Surrogate-model predictions

{"compound": "Cr(110)/B-terminated aluminium diboride-structured AlB2(0001) interface", "method": "ML-predicted r2SCAN+rVV10", "remark": "this method has passed no lab check, and failed one on pairs that react", "work of separation W_sep [J/m^2]": 4.79}
{"compound": "RuB2(001) deposited on monoclinic MoTe2(001)", "method": "ML-predicted r2SCAN+rVV10", "work of separation W_sep [J/m^2]": 1.55}
{"compound": "ZnAl2O4(110) deposited on NbFeSb(110)", "method": "ML-predicted r2SCAN+rVV10", "work of separation W_sep [J/m^2]": 2.06}
{"compound": "TaSe3(001) deposited on SmRh(100)", "method": "ML-predicted r2SCAN+rVV10", "work of separation W_sep [J/m^2]": 2.35}
{"compound": "TiSi2(001) (Fddd) deposited on Ti2AlC(0001)", "method": "ML-predicted r2SCAN+rVV10", "work of separation W_sep [J/m^2]": 4.31}
{"compound": "CaCrO4(100) deposited on MgGeAs2(100)", "method": "ML-predicted r2SCAN+rVV10", "work of separation W_sep [J/m^2]": 0.6}
{"compound": "Ti3AlC(100) deposited on Mo2B(211)", "method": "ML-predicted r2SCAN+rVV10", "work of separation W_sep [J/m^2]": 4.53}
{"compound": "AlB2(0001) deposited on InSe(0001) (P63/mmc)", "method": "ML-predicted r2SCAN+rVV10", "remark": "this method failed a lab check: work of separation", "work of separation W_sep [J/m^2]": 0.35}
{"compound": "P63/mmc NbSe2(0001) on Pnma SnSe(100)", "method": "ML-predicted r2SCAN+rVV10", "remark": "this method failed a lab check: work of separation", "work of separation W_sep [J/m^2]": 0.48}
{"compound": "Fm-3m ZrO2(110) on R-3c Ga2O3(01-12)", "method": "ML-predicted r2SCAN+rVV10", "work of separation W_sep [J/m^2]": 2.03}
{"compound": "RbNdS2(0001) deposited on KInTe2(100)", "method": "ML-predicted r2SCAN+rVV10", "work of separation W_sep [J/m^2]": 0.29}
{"compound": "Re(0001) on WSi2(001) (molybdenum disilicide structure)", "method": "ML-predicted r2SCAN+rVV10", "remark": "this method has passed no lab check, and failed one on pairs that react", "work of separation W_sep [J/m^2]": 4.67}
{"compound": "NbGa3(001) deposited on Nb5N6(0001)", "method": "ML-predicted r2SCAN+rVV10", "work of separation W_sep [J/m^2]": 2.2}
{"compound": "Ni3P(110) deposited on YGa2(0001)", "method": "ML-predicted r2SCAN+rVV10", "work of separation W_sep [J/m^2]": 3.05}
{"compound": "HfS2(0001) deposited on Sb2Te3(0001)", "method": "ML-predicted r2SCAN+rVV10", "work of separation W_sep [J/m^2]": 0.24}
{"compound": "In(101)/fluorite-structured ThO2(110) interface", "method": "ML-predicted r2SCAN+rVV10", "remark": "this method failed a lab check: a work of adhesion's change between two substrates", "work of separation W_sep [J/m^2]": 0.79}
{"compound": "PtF4(010) deposited on tetragonal BaTiO3(100)", "method": "ML-predicted r2SCAN+rVV10", "work of separation W_sep [J/m^2]": 1.52}
{"compound": "BaAg2(112) deposited on Zn2SnO4(001) [spinel (100)]", "method": "ML-predicted r2SCAN+rVV10", "remark": "this method failed a lab check: work of separation", "work of separation W_sep [J/m^2]": 1.77}
{"compound": "Ni2In3(10-10) deposited on GeS(100)", "method": "ML-predicted r2SCAN+rVV10", "remark": "this method failed a lab check: work of separation", "work of separation W_sep [J/m^2]": 1.14}
{"compound": "P42/mnm MoO2(001) on R-3m KLaTe2(10-14)", "method": "ML-predicted r2SCAN+rVV10", "remark": "this method failed a lab check: work of separation", "work of separation W_sep [J/m^2]": 1.43}
{"compound": "Ni(111) deposited on RbDyO2(10-14)", "method": "ML-predicted r2SCAN+rVV10", "remark": "this method failed a lab check: work of separation", "work of separation W_sep [J/m^2]": 1.07}
{"compound": "Cd(0001)/cubic perovskite-structured SrVO3(110) interface", "method": "ML-predicted r2SCAN+rVV10", "remark": "this method has passed no lab check, and failed one on pairs that react", "work of separation W_sep [J/m^2]": 0.58}
{"compound": "Pm-3m TmAu(111) on F-43m InP(111)A", "method": "ML-predicted r2SCAN+rVV10", "remark": "this method failed a lab check: work of separation", "work of separation W_sep [J/m^2]": 2.4}
{"compound": "P4/mmm TaRu(111) on Fm-3m KCl(110)", "method": "ML-predicted r2SCAN+rVV10", "remark": "this method failed a lab check: work of separation", "work of separation W_sep [J/m^2]": 0.82}
{"compound": "Sn(101) deposited on Rh2O3(001)", "method": "ML-predicted r2SCAN+rVV10", "remark": "this method failed a lab check: work of separation", "work of separation W_sep [J/m^2]": 2.33}
{"compound": "CoAl(110)/monazite-structured LaPO4(001) interface", "method": "ML-predicted r2SCAN+rVV10", "remark": "this method failed a lab check: a work of adhesion's change between two substrates", "work of separation W_sep [J/m^2]": 0.94}
{"compound": "P21/m Nb2Se3(10-1) on Fm-3m TaC(100)", "method": "ML-predicted r2SCAN+rVV10", "work of separation W_sep [J/m^2]": 0.96}
{"compound": "I4/mmm Li2CN2(101) on P42/nmc ZrO2(101)", "method": "ML-predicted r2SCAN+rVV10", "work of separation W_sep [J/m^2]": 0.8}
{"compound": "P63/mmc Tc(0001) on P6422 TaSi2(10-11)", "method": "ML-predicted r2SCAN+rVV10", "work of separation W_sep [J/m^2]": 4.33}
{"compound": "I4/mmm K2MgH4(001) on C2/m As2Te3(001)", "method": "ML-predicted r2SCAN+rVV10", "work of separation W_sep [J/m^2]": 0.26}
{"compound": "ZnSiN2(010) deposited on rhombohedral Ga2O3(01-12)", "method": "ML-predicted r2SCAN+rVV10", "work of separation W_sep [J/m^2]": 3.26}
{"compound": "Gd2BiO2(101) deposited on ScSi(010)", "method": "ML-predicted r2SCAN+rVV10", "work of separation W_sep [J/m^2]": 1.63}